compound	method	remark	estimated gap with tail states [eV]
amorphous silicon tantalum magnesium oxide (Ta/(Si+Ta+Mg) = 0.34, Mg/(Si+Ta+Mg) = 0.3)	ML-r²SCAN	a learned potential made the glass	3.94